ML estimates for possibly hypothetical materials (not simulated directly)

[ML-r²SCAN and r²SCAN+rVV10] ordered Cd0.25Zn0.75S in No. 38: optical permittivity ε_opt = 5.4
[ML-r2SCAN meta-GGA] Ra2HfZrO6 in Fm-3m, at 300 K: lattice contribution to thermal conductivity in the isotopically pure limit = 7 W/mK